ML-estimated direct gap (SrAgBSe3): 2.01 eV
Input parameters for Pb0.5Ca0.5Ti0.98Mn0.02O3: ML-estimated minimum direct gap = 3.2 eV